Output of a DFT surrogate (not first-principles results):

Compound; Symmetry; System; Functional; Remark; Result
tetragonal calcium nitride fluoride(001); I4_1/amd, No. 141; from the bulk band edges; ML-HSE06; -; ionization potential (IP) 3.32 eV
tetragonal LaY2AlO; P4/mmm, No. 123; Al–La exchange defect, charge: 0; ML-r²SCAN; -; antisite pair formation energy (nearby sites) 3.35 eV
rhombohedral CrTi15O6N18; R3, No. 146; -; ML-r²SCAN; -; modulus of rigidity (G) 105 GPa
crystalline TaWN2 gate electrode on hafnium oxide; -; -; ML-r²SCAN; a learned potential made the glass; unrelaxed W_sep 1.36 J/m2
monoclinic Cs3ErTe3; C2/m, No. 12; -; ML-r2SCANh; 4f levels left out; estimated band-gap energy 3.05 eV
amorphous Ti0.7Ta0.3Ox; -; -; ML-r2SCAN+rVV10; a learned potential made the glass; modulus of elasticity 110 GPa
orthorhombic Cu2Fe9Be(001); Cmcm, No. 63; -; ML-RPBE; -; E_ads of HCOO (RPBE) -1.56 eV
RuAu on amorphous SiO2; -; -; ML-r²SCAN; "a learned potential made the glass; this method failed a lab check"; effective work function 4.68 eV
silicon(001) covered by ScNi2Ga; -; -; ML-r2SCAN with HSE06 band edges; this method failed a lab check; φ_Bn 0.23 eV
monoclinic Ba2CaSb2; C2/m, No. 12; -; ML-HSE06; -; estimated band-gap energy 1.31 eV
cubic YMnMgSn; F-43m, No. 216; -; ML-r²SCAN; -; enthalpy of formation -0.29 eV/atom
KLiCrO4; Pna21; -; ML-HSE06; -; estimated band-gap energy 4.50 eV
Fmmm Rb2P3(111) on P42/nmc ZrO2(001); -; -; ML-r2SCAN+rVV10 with HSE06 band edges; -; valence band lineup (Rb2P3 measured from ZrO2) 4.58 eV
monoclinic bismuth(III) selenite; P2_1/c, No. 14; Cl_{O}; ML-HSE06; further charges may be stable; transition level ε(+1/0) measured from the VBM 2.45 eV
Ba3Cd on amorphous HfO2; -; -; ML-r²SCAN; a learned potential made the glass; unrelaxed W_sep 2.36 J/m2
triclinic MgSc4Ga2Au4; P-1, No. 2; -; ML-r²SCAN; -; plasma frequency ω_p 2.71 eV
silicon–Sc0.7Zn0.3O1.35 interface; -; -; ML-r2SCAN with hybrid band edges; "a learned potential made the glass; this method failed a lab check"; conduction band lineup (Sc0.7Zn0.3O1.35 measured from Si) 1.19 eV
trigonal CsCu3S2; P3m1, No. 156; -; ML-r2SCAN+rVV10; -; bulk elastic modulus 25.8 GPa
SiPt2; Cmcm; (001) surface; ML-r²SCAN; -; work function 5.07 eV
Nb(110) on Ti-ended Ti5Si3(10−11) (Mn5Si3 structure); -; -; ML-r2SCAN+rVV10; this method failed a lab check; reversible work per unit area to separate the interface into two free surfaces 3.90 J/m2
P2_13 rhodium silicide (100) on R-3m Bi2Te2Se(0001); -; -; ML-r2SCAN+rVV10 with HSE06 band edges; this method failed a lab check; φ_Bn -0.76 eV
CdF6PbZn; P-31c, No. 163; substitutional cerium on the fluorine site, at the chemical potential limit most favorable to the defect; ML-r2SCAN with HSE06 band edges; further charges may be stable; energy of defect formation with the Fermi level at the gap centre 2.78 eV
tetragonal Mg2SnSe4; I4/mmm, No. 139; -; ML-r2SCAN+rVV10; -; modulus of rigidity (G) 28.1 GPa
triclinic Al11Nb3O24; P1, No. 1; -; ML-HSE06; -; static ε_r 14.8